Estimated by a model fitted to DFT

Q: What does ML-estimated r2SCAN give for N interstitial carrying total charge +1 in monoclinic HfO2?
A: The migration barrier is 2.25 eV.

Task: estimate the ML-estimated r2SCAN result for diffusing C interstitials in the +4 charge state in ZrO2 (tetragonal).
Answer: kinetic barrier to long-range diffusion 1.55 eV

Q: What does ML-estimated r2SCAN give for Ti_B–V_B pair [-1] in zinc-blende BAs?
A: The energy barrier for diffusion (excluding formation) is 3.78 eV.

Q: What does ML-estimated r2SCAN give for Ge migration by the vacancy mechanism in MgO (Fm-3m) (rock-salt, on Mg's site, paired with a vacancy of Mg, charge -2)?
A: The energy barrier for diffusion (excluding formation) is 2.16 eV.